Neural-network predictions for materials that may not exist (not first-principles results).

| Crystal | Space group | System | Method | E_surf [J/m^2] |
|---|---|---|---|---|
| (001) Hf₄PtZn₃ surface | Pmm2, no. 25 | - | ML-DFT-r2SCAN | 1.71 |
| RbNaAu3 | Cmcm | (010) surface | ML-DFT-r2SCAN | 0.30 |
| (101) Cs₂Na₄SiTeAs₂P₁₄ surface | I-42m, no. 121 | - | ML-r2SCAN+rVV10 | 0.31 |
| (120) S₂Br₂ surface | Aea2, no. 41 | - | ML-r2SCAN+rVV10 | 0.15 |
| (170) Ca₃HfMo₆Ir₆ surface | Cmcm, no. 63 | - | ML-DFT-r2SCAN | 2.02 |
| (0001) SrIrGaSn surface | R3m, no. 160 | - | ML-DFT-r2SCAN | 0.79 |
| (30-31) KAg₃Al₂ surface | P6/mmm, no. 191 | - | ML-DFT-r2SCAN | 0.68 |
| (100) Ag₂ZnGa surface | Pmm2, no. 25 | - | ML-DFT-r2SCAN | 0.76 |
| (011) Tl₃BSe₂Te surface | P2₁/m, no. 11 | - | ML-r2SCAN+rVV10 | 0.25 |
| (0001) KLuSe₂ surface | R-3m, no. 166 | - | ML-r2SCAN+rVV10 | 0.61 |
| (011) Ti₇N₉ surface | Immm, no. 71 | - | ML-DFT-r2SCAN | 1.32 |
| Sc2MnC2 | C2/m | (103) surface | ML-DFT-r2SCAN | 1.57 |